We used a machine-learned model to estimate what the named method would give for every value below; these are not calculations or measurements. Some random noise has been added.

With exchange and correlation described by ML-estimated HSE06, the pair binding energy (neutral charge states, negative if unbound) for a pair of adjacent defects in SiGe, ordered as zinc blende (the real alloy is random) comprising N occupying one Si site and one H atom in an interstitial position is 2.0 eV.
For reference, the ML-estimated HSE06 neutral-pair binding energy for the 1NN complex of a single P atom replacing Ge with one Nb atom in an interstitial position in Ge (Fd-3m) is about 0.8 eV.
As for the dopant-decorated vacancy GaSbV in silicon (remark: all defects neutral), the cumulative binding energy with ML-estimated HSE06 comes out at 3.35 eV.
Within ML-estimated HSE06, the trapping energy (energy released when the neutral cluster binds one more neutral interstitial) for Fe at an interstitial site bound to the vacancy-dopant cluster In3V in Ge (Fd-3m) comes to about 1.9 eV.
Result for Fe at an interstitial site bound to a vacant site bordered by one S in substitutional positions in silicon, ML-estimated HSE06 level, interstitial binding energy (relative to the existing neutral cluster and a distant neutral interstitial, positive if bound): about 3.0 eV.
The ML-estimated HSE06 functional places the interstitial trapping energy (energy before capture minus energy after, neutral charge states throughout) for interstitial Mn attached to a vacancy with one In on neighbouring lattice sites in germanium at 2.51 eV.
Using ML-estimated HSE06, we find that the defect binding energy (pair and separate parts all uncharged, positive means bound) for the 1NN complex of an interstitial Li atom with a single Zr atom replacing Ge in SiGe, ordered as zinc blende (the real alloy is random) is about 0.9 eV.
Within the ML-estimated HSE06 approximation, the defect-pair binding energy (all species neutral, positive for attraction) for Ga substituting for Ge and a single Ta interstitial on neighbouring sites in SiGe (F-43m) takes the value 1.7 eV.
For the neutral-pair binding energy (positive when the pair is more stable than its separate neutral parts) of the Cl_Si substitutional defect adjacent to La substituting for Si in Si, ML-estimated HSE06 yields 3.72 eV.
